Estimated by a model fitted to DFT

According to ML-predicted hybrid DFT (HSE06), a nearest-neighbor K$_{\mathrm{i}}$–Y$_{\mathrm{Hf}}$ pair in monoclinic HfO$_{2}$ (space group P2$_{1}$/c) (remark: shallow levels aren't counted) has a (+/0) charge transition level above the VBM of 0.3 eV.
According to ML-estimated hybrid DFT (HSE06), a nearest-neighbor S$_{\mathrm{C}}$–O$_{\mathrm{C}}$ pair in zinc-blende SiC (remark: shallow levels aren't counted) has a (2+/+) charge transition level above the VBM of 2.18 eV.